Estimated by a model fitted to DFT

With ML-estimated HSE06 hybrid DFT, we obtain for a Mn–Y defect pair (MnAl–YAl) in AlN a binding energy of the complex (> 0 is attractive) for Mn_Al′ + Y_Al× ⇌ (Mn_Al-Y_Al)′ of 0.06 eV. Calculations on a Cu–Cu defect pair (Cuᵢ–Cuᵢ) in monoclinic HfO₂ with estimated HSE06 hybrid DFT yield a binding energy of the complex (> 0 is attractive) for Cuᵢ• + Cuᵢ• ⇌ (Cuᵢ-Cuᵢ)•• of 0.14 eV. Calculations on a N–F defect pair (N_O–Fᵢ) in theta-Al₂O₃ with estimated HSE06 hybrid DFT yield a binding energy of the complex (> 0 is attractive) for N_O• + Fᵢ× ⇌ (N_O-Fᵢ)• of 2.08 eV. With ML-estimated HSE06 hybrid DFT, we obtain for a Te–Li defect pair (Te_C–Liᵢ) in 4H-SiC a binding energy of the complex (> 0 is attractive) for Te_C× + Liᵢ′ ⇌ (Te_C-Liᵢ)′ of 0.85 eV.